These calculated values have been blurred a little, so none is exact.

Within the approximate HSE06 (Ansatz, unrelaxed, k points: 2) approximation, the shift of the electron barrier for the Si₀.₅Ge₀.₅/amorphous Ni₀.₅₀(Si,Ge)0.50 interface (sample 4) with P in place of Si at site 1 of layer 2 (neighboring atoms: 3 Ge and 1 Si) takes the value -0.43 eV.
Approximate r²SCAN upper bound on the migration barrier (in all three dimensions) for Co diffusing interstitially in corundum Al₂O₃ (charge state +1, unpaired electrons: 2): 3.65 eV.
As for a vertical BN/WTeS heterostructure of monolayers, the electron barrier from the lower sheet into the upper with approximate r2SCAN+rVV10 with HSE06 band edges comes out at about 3.0 eV.
Density functional theory with approximate HSE puts the energy relative to the main interface site (in place of Ge, in the interior of Ge) for sulfur replacing germanium or silicon at the interface of Si₀.₅Ge₀.₅ grown on (001)-oriented germanium (1.55×10¹⁴ per cm²) (remark: the alloy is an ordered stand-in) at 0.3 eV.
Note that the approximate r²SCAN migration barrier (in all three dimensions) for Br migration by the interstitial mechanism in SiC (F-43m, 3C, charge -1) (remark: The final single points moved r2SCAN's barrier by -0.14 eV, so it depends on the k-points, or on which electronic state a run finds) is about 1.14 eV.
This section concerns Ti on Hf's site next to interstitial O in HfO2 (Pca21), whose binding energy (positive if they attract) (between neutral defects) in approximate HSE is 0.3 eV.
The approximate r²SCAN functional places the migration barrier (in all three dimensions) for S diffusing interstitially in rhombohedral LiTaO₃ (charge state +2) at 0.44 eV.
The approximate r²SCAN functional places the metastable transition level above valence band (+5/+4) for the N_O–La_Zr center in HfZrO₄ (#7, an ordered alloy) (remark: La_Zr–N_O(+4) has rearranged away from the named sites; La_Zr–N_O(+4) may not be converged) at 0.32 eV.
Evaluating the segregation energy per defect for the Cu Σ27(115) GB with S segregated to the small-volume substitutional site with approximate LDA (Quantum ESPRESSO, on a learned potential's structure) gives -0.32 eV.
For the interface between a-Al₀.₈Ti₀.₂O₁.₆ and single-layer MoSe₂ (remark: a learned potential made the glass; this method failed its lab check), approximate r2SCAN with hybrid band edges gives the electron barrier as about 1.0 eV.
In this work, the metastable transition level above valence band (0/-1) for the Fᵢ–Sn_Ge center in zinc-blende SiGe (an ordered alloy) (remark: Sn_Ge–F_i(0) may not be converged) at the approximate r²SCAN level is -0.43 eV.
What does approximate HSE give for the binding energy (positive if they attract) (between neutral defects) of C on O's site next to Ga on Zr's site in monoclinic ZrO2 (P21/c)? 3.81 eV.
Approximate HSE predicts the binding energy (positive if they attract) (As_Si(+1) + Se_Si(0) + e⁻ → As_Si–Se_Si(0)) for the Se_Si–As_Si center in Si-I to be about 0.76 eV.
If you need the metastable transition level below conduction band (-3/-4) for the V_O–V_O center in ferroelectric orthorhombic HfO₂, approximate HSE gives about 0.47 eV.
Applied to monolayer WSe2 on Cu3Au(111), approximate r2SCAN+rVV10 gives the unrelaxed work of separation as about 0.64 J/m².
